Estimates from a network trained on simulations for real and hypothetical materials (not calculations).

Crystal	Symmetry	System	Theory	Result
Ni2Sr3P4	C2/m	-	ML-r2SCAN	ΔEf -1.00 eV per atom
lanthanum orthotantalate (LaTaO4)	Pbcn	interstitial La (La_i) diffusion, ion charge: 2, path: the easiest	ML-r2SCAN on a learned potential's paths	diffusion barrier 1.47 eV
PtPd11Ni15	R3m	-	ML-r2SCAN	plasma frequency 5.08 eV
La9As6BrCl2	Immm	-	ML-r2SCAN	predicted band-gap energy 0.00 eV